BaNiO3(11-20) on a GaSb(110) substrate / ML-r2SCAN+rVV10 with HSE06 band edges / valence band lineup (BaNiO<sub>3</sub> measured from GaSb) -2.76 eV
Sr<sub>2</sub>Ta<sub>2</sub>O<sub>7</sub>(010) [Cmcm]/HfO<sub>2</sub>(001) [P4<sub>2</sub>/nmc] / ML-r2SCAN+rVV10 with HSE06 band edges / valence band lineup (Sr<sub>2</sub>Ta<sub>2</sub>O<sub>7</sub> measured from HfO<sub>2</sub>) 0.10 eV
P-3m1 Sm2O2Se(01-11) on R-3 CaPdF6(01-12) / ML-r2SCAN+rVV10 with HSE06 band edges (remark: 4f levels left out) / valence band lineup (Sm<sub>2</sub>O<sub>2</sub>Se measured from CaPdF<sub>6</sub>) 3.59 eV
InAs(110) [F-43m]/MoS<sub>2</sub>(0001) [P6<sub>3</sub>/mmc] / ML-r2SCAN+rVV10 with HSE06 band edges / valence band lineup (InAs measured from MoS<sub>2</sub>) 0.49 eV
AlAs(100) [F-43m]/CaTe(100) [Fm-3m] / ML-r2SCAN+rVV10 with HSE06 band edges / valence band lineup (AlAs measured from CaTe) 0.24 eV
Ag<sub>2</sub>SiO<sub>3</sub>(001) [P2<sub>1</sub>2<sub>1</sub>2<sub>1</sub>]/Cu<sub>3</sub>TaS<sub>4</sub>(110) [P-43m] / ML-r2SCAN+rVV10 with HSE06 band edges / valence band lineup (Ag<sub>2</sub>SiO<sub>3</sub> measured from Cu<sub>3</sub>TaS<sub>4</sub>) -0.41 eV
P63/mmc InGaO3(0001) on P-4m2 InGaAs2(112) [zincblende (110)] / ML-r2SCAN+rVV10 with HSE06 band edges / valence band lineup (InGaO<sub>3</sub> measured from InGaAs<sub>2</sub>) -3.17 eV
TeO<sub>2</sub>(110) [P4<sub>1</sub>2<sub>1</sub>2]/ZnO(0001)B [P6<sub>3</sub>mc], coincidence cell 2 / ML-r2SCAN+rVV10 with HSE06 band edges / valence band lineup (TeO<sub>2</sub> measured from ZnO) -0.02 eV
Fd-3m Mg2GeO4(111) on Cmc21 Rb2Se3(110), fit 2 / ML-r2SCAN+rVV10 with HSE06 band edges / valence band lineup (Mg<sub>2</sub>GeO<sub>4</sub> measured from Rb<sub>2</sub>Se<sub>3</sub>) -2.83 eV
R-3c Ga2O3(01-12) on F-43m ZnS(110) / ML-r2SCAN+rVV10 with HSE06 band edges / valence band lineup (Ga<sub>2</sub>O<sub>3</sub> measured from ZnS) -1.98 eV
C(110) [Fd-3m]/Lu<sub>2</sub>O<sub>3</sub>(110) [Ia-3] / ML-r2SCAN+rVV10 with HSE06 band edges / valence band lineup (C measured from Lu<sub>2</sub>O<sub>3</sub>) 1.42 eV
Rb<sub>2</sub>PbCl<sub>6</sub>(100) [Fm-3m]/Si(111) [Fd-3m] / ML-r2SCAN+rVV10 with HSE06 band edges / valence band lineup (Rb<sub>2</sub>PbCl<sub>6</sub> measured from Si) -1.42 eV